Output of a DFT surrogate (not simulated directly):

compound & symmetry & theory & remark & result \\
\hline
RbNa8Br & P4mm & ML-optB86b-vdW & - & estimated band gap 0.00 eV \\
Co(0001)/Si3N4(10−10) (β-silicon nitride type) interface & - & ML-r²SCAN+rVV10 with HSE06 band edges & - & n-SBH 3.60 eV \\
cadmium bismuth selenide (CdBi2Se4) & P-42m & ML-r²SCAN and r²SCAN+rVV10 & - & high-frequency relative permittivity 11.5 \\
amorphous Si0.75Mg0.25O1.75 & - & ML-DFT-r2SCAN & a learned potential made the glass & energy of formation -2.91 eV per atom \\